Values estimated by a neural network for real and hypothetical materials

Task: estimate the ML-r2SCAN result for ZnPt7 (Fm-3m).
Answer: bulk modulus B0 256 GPa

Task: estimate the ML-r2SCAN result for Y2Zr3BiB (P-62m).
Answer: bulk modulus B0 82 GPa

Task: estimate the ML-r2SCAN result for BaSrCaPd3O6 (P-1).
Answer: bulk modulus B0 101 GPa

Task: estimate the ML-r2SCAN result for Cs2CuMnBr6 (C2/m).
Answer: bulk modulus B0 19.5 GPa

Task: estimate the ML-r2SCAN result for Ta6Al3Zn3Cr12C10 (P-6m2).
Answer: bulk modulus B0 182 GPa

Q: What does ML-r2SCAN give for Na12MgNb14O42 (P1)?
A: The bulk modulus B0 is 106 GPa.

Task: estimate the ML-r2SCAN result for Hf3GeSi5 (Cmc21).
Answer: bulk modulus B0 134 GPa

Q: What does ML-r2SCAN+rVV10 give for Li4TeO5 (Ama2)?
A: The bulk modulus B0 is 84 GPa.

Q: What does ML-r2SCAN give for LiCaZr3Si2N7 (R3)?
A: The bulk modulus B0 is 173 GPa.

Q: What does ML-r2SCAN+rVV10 give for SeTcS2 (P1)?
A: The bulk modulus B0 is 36.5 GPa.

Task: estimate the ML-r2SCAN result for Ir2PdGa3 (P4/mmm).
Answer: bulk modulus B0 210 GPa

Task: estimate the ML-r2SCAN result for Cu5Pd2H6 (I4/mmm).
Answer: bulk modulus B0 144 GPa

Task: estimate the ML-r2SCAN result for CoCrTe6 (R-3).
Answer: bulk modulus B0 45.0 GPa

Q: What does ML-r2SCAN give for Cu3V2O9(O2) (C2/m)?
A: The bulk modulus B0 is 48.1 GPa.

Q: What does ML-r2SCAN give for BaPtSnGa2 (I4mm)?
A: The bulk modulus B0 is 68 GPa.

Q: What does ML-r2SCAN give for ScHfVSiO8 (I-4m2)?
A: The bulk modulus B0 is 205 GPa.

Q: What does ML-r2SCAN+rVV10 give for RbPdPaS3 (Cmcm)?
A: The bulk modulus B0 is 42.6 GPa.

Task: estimate the ML-r2SCAN+U result for Ca2CrCoAs2O10 (P21).
Answer: bulk modulus B0 97 GPa

Q: What does ML-r2SCAN give for MgIrPd (Imma)?
A: The bulk modulus B0 is 168 GPa.

Q: What does ML-r2SCAN give for Ba3Ru4Si4 (Immm)?
A: The bulk modulus B0 is 68 GPa.

Task: estimate the ML-r2SCAN+rVV10 result for La8Ni5Sb13S6 (P-31m).
Answer: bulk modulus B0 76 GPa

Q: What does ML-r2SCAN give for Mg7RuAu4 (Cm)?
A: The bulk modulus B0 is 80 GPa.

Task: estimate the ML-r2SCAN result for Y3Mn2Fe3 (P1).
Answer: bulk modulus B0 66 GPa

Task: estimate the ML-r2SCAN+rVV10 result for RbSi2As2 (I4/mmm).
Answer: bulk modulus B0 32.7 GPa

Task: estimate the ML-r2SCAN result for Sr4SnGe3N8 (P1).
Answer: bulk modulus B0 103 GPa

Q: What does ML-r2SCAN give for Mg2In6BiPtAu (Pmm2)?
A: The bulk modulus B0 is 61 GPa.

Task: estimate the ML-r2SCAN+rVV10 result for Ag2Te2S5 (Ima2).
Answer: bulk modulus B0 30.8 GPa

Task: estimate the ML-r2SCAN+rVV10 result for Sc3Ge2 (I-42d).
Answer: bulk modulus B0 87 GPa

Task: estimate the ML-r2SCAN+rVV10 result for BaRuAs (P4/nmm).
Answer: bulk modulus B0 34.7 GPa

Q: What does ML-r2SCAN give for CsLa(SeO4)2 (P1)?
A: The bulk modulus B0 is 35.1 GPa.

Task: estimate the ML-r2SCAN result for Fe8Co3Ni2Rh7 (P3).
Answer: bulk modulus B0 208 GPa

Task: estimate the ML-r2SCAN result for Ba2ScIn3Ga6 (P4/mmm).
Answer: bulk modulus B0 47.3 GPa